Estimated by a model fitted to DFT

## Co(0001) (P63/mmc)/TmAu(100) (Pm-3m) junction
surrogate r²SCAN+rVV10 results
work of separation: 3.5 J/m²

## AgMg(110) on Ni2B(101) (CuAl2 structure)
surrogate r²SCAN+rVV10 results
remark: this method has passed no lab check, and failed one on pairs that react
work of separation: 3 J/m²

## Pca21 HfO2(110) on I4/mmm Ba2HfS4(001)
surrogate r²SCAN+rVV10 results
work of separation: 1.4 J/m²

## MgH2(100) (P42/mnm)/TmN(100) (Fm-3m) junction
surrogate r²SCAN+rVV10 results
work of separation: 0.7 J/m²

## GdInO3(10-10) (P63cm)/MgF2(110) (P42/mnm) junction
surrogate r²SCAN+rVV10 results
work of separation: 1.1 J/m²

## Yb(100) (Fm-3m)/AlAs(100) (F-43m) junction
surrogate r²SCAN+rVV10 results
remark: this method failed a lab check: work of separation
work of separation: 1.8 J/m²

## P-3m1 Ag2F(10-10) on P3121 BaZnO2(10-10)
surrogate r²SCAN+rVV10 results
remark: this method failed a lab check: work of separation
work of separation: 1.5 J/m²

## TaN-terminated tungsten carbide-structured TaN(10−11) covered by Fe(110)
surrogate r²SCAN+rVV10 results
remark: this method has passed no lab check, and failed one on pairs that react
work of separation: 4.2 J/m²

## Pm-3m ScPt(111) on Fd-3m LaRu2(111)
surrogate r²SCAN+rVV10 results
work of separation: 2.6 J/m²

## SrHg(110) (Pm-3m)/CaMg2Sb2(0001) (P-3m1) junction
surrogate r²SCAN+rVV10 results
remark: this method failed a lab check: work of separation
work of separation: 0.9 J/m²

## SrO(100) (Fm-3m)/GeSb2Te4(0001) (R-3m) junction
surrogate r²SCAN+rVV10 results
work of separation: 0.4 J/m²

## YbHg(110) (Pm-3m)/SnO2(100) (P42/mnm) junction
surrogate r²SCAN+rVV10 results
remark: this method failed a lab check: work of separation
work of separation: 2.4 J/m²

## P4/nmm ZrSiS(001) on F-43m BeS(100)
surrogate r²SCAN+rVV10 results
remark: this method failed a lab check: work of separation
work of separation: 0.8 J/m²

## Rb2Se(110) (Fm-3m)/Bi2Al4O9(010) (Pbam) junction
surrogate r²SCAN+rVV10 results
work of separation: 0.7 J/m²

## W(110) (Pm-3n)/Ta6S(100) (C2/c) junction
surrogate r²SCAN+rVV10 results
work of separation: 5.9 J/m²

## Ta5N6(0001) (P63/mcm)/Ag(111) (Fm-3m) junction
surrogate r²SCAN+rVV10 results
work of separation: 2.4 J/m²

## Immm Nb3B4(001) on Im-3m Nb(110)
surrogate r²SCAN+rVV10 results
work of separation: 4.2 J/m²

## Co2FeAl(100) (Fm-3m)/Te2SO7(010) (Pmn21) junction
surrogate r²SCAN+rVV10 results
remark: this method failed a lab check: work of separation
work of separation: 0.8 J/m²

## P63/mmc Cd(0001) on P63/mcm Zr5Si3(0001)
surrogate r²SCAN+rVV10 results
work of separation: 2.3 J/m²

## NbAs2(001) (C2/m)/Ge2ON2(010) (Cmc21) junction
surrogate r²SCAN+rVV10 results
remark: this method failed a lab check: work of separation
work of separation: 2.8 J/m²

## ZrB12(111) (Fm-3m)/TiIr3(111) (Pm-3m) junction
surrogate r²SCAN+rVV10 results
work of separation: 5.9 J/m²

## Ti-terminated Ti5Si3(10−11) covered by Co(0001)
surrogate r²SCAN+rVV10 results
remark: this method has passed no lab check, and failed one on pairs that react
work of separation: 4.1 J/m²

## Im-3m Fe(111) on Pm-3m LaSn3(110)
surrogate r²SCAN+rVV10 results
work of separation: 2.7 J/m²

## VN(100) (Fm-3m)/CuNbO3(110) (C2/m) junction
surrogate r²SCAN+rVV10 results
remark: this method failed a lab check: work of separation
work of separation: 1.1 J/m²

## Pt-terminated PtCoO2(0001) covered by K(110)
surrogate r²SCAN+rVV10 results
remark: this method has passed no lab check, and failed one on pairs that react
work of separation: 1.8 J/m²

## PbTiO3(100) (P4mm)/YCuS2(100) (Pnma) junction
surrogate r²SCAN+rVV10 results
work of separation: 1.2 J/m²

## Tm(10-10) (P63/mmc)/ZrSi2(021) (Cmcm) junction
surrogate r²SCAN+rVV10 results
work of separation: 3.3 J/m²

## BeO(10-10) (P63mc)/MgBr2(0001) (P-3m1) junction
surrogate r²SCAN+rVV10 results
work of separation: 0.2 J/m²

## AuSn4(010) (Ccce)/Ba2SnO4(001) (I4/mmm) junction
surrogate r²SCAN+rVV10 results
remark: this method failed a lab check: work of separation
work of separation: 0.6 J/m²

## NbAs(001) (I41md)/Hf(10-10) (P63/mmc) junction
surrogate r²SCAN+rVV10 results
work of separation: 4.4 J/m²

## CaO(001) covered by Os(0001)
surrogate r²SCAN+rVV10 results
remark: this method failed a lab check: a work of adhesion's change between two substrates
work of separation: 1 J/m²

## Sb(0001) on IrO2(101) (rutile structure)
surrogate r²SCAN+rVV10 results
remark: this method has passed no lab check, and failed one on pairs that react
work of separation: 1.1 J/m²